Ni(111) on top of Ti₂N(111) was studied in ML-r2SCAN+rVV10 (remark: this method failed a lab check), where its Young's contact angle equals 61 deg.